# Output of a DFT surrogate for real and hypothetical materials (not simulated directly)

We ran ML-r²SCAN+rVV10 on K2PaNpTe4 (space group No. 10) and found that its bulk elastic modulus is 32.6 GPa.
When Ca6AuF12 (space group P-1) is calculated with ML-DFT-r2SCAN, the bulk elastic modulus is 70 GPa.
When CoCr2Se3O (space group No. 1) is calculated with ML-DFT-r2SCAN, the bulk elastic modulus is 80 GPa.
We ran ML-DFT-r2SCAN on Sc9N8 (space group No. 187) and found that its bulk elastic modulus is 180 GPa.
When CsRbCuAs (space group P21/m) is calculated with ML-r²SCAN+rVV10, the bulk elastic modulus is 20.9 GPa.
We ran ML-DFT-r2SCAN on B2O(PO4) (space group No. 2) and found that its bulk elastic modulus is 32.7 GPa.
When ordered Cs0.25K0.75LuC2O4 (space group No. 62) is calculated with ML-r²SCAN+rVV10, the bulk elastic modulus is 43.0 GPa.
When Hf2Y3N5 (space group No. 12) is calculated with ML-DFT-r2SCAN, the bulk elastic modulus is 211 GPa.
We ran ML-DFT-r2SCAN on La2Ni3RuSb4 (space group No. 115) and found that its bulk elastic modulus is 109 GPa.
When Ce3SiS2 (space group No. 139) is calculated with ML-DFT-r2SCAN, the bulk elastic modulus is 65 GPa.
We ran ML-DFT-r2SCAN on CaMg2CrN4 (space group No. 31) and found that its bulk elastic modulus is 116 GPa.
We ran ML-r²SCAN+rVV10 on ordered BeSi0.5Sn0.5AsP (space group No. 33) and found that its bulk elastic modulus is 83 GPa.
When Hg5Cl2 (space group No. 12) is calculated with ML-r²SCAN+rVV10, the bulk elastic modulus is 25.5 GPa.
We ran ML-r²SCAN+rVV10 on GdScO3 (space group Ibca) and found that its bulk elastic modulus is 161 GPa.
When Al2Ge2S5 (space group No. 33) is calculated with ML-DFT-r2SCAN, the bulk elastic modulus is 27.3 GPa.
We ran ML-DFT-r2SCAN on LaEuSi2Ge2 (space group Cmmm) and found that its bulk elastic modulus is 68 GPa.